ML-r2SCAN gives amorphous Ta-Ge-O (cation ratio Ta:Ge = 88:12) (remark: a learned potential made the glass) a static dielectric constant of 17.2.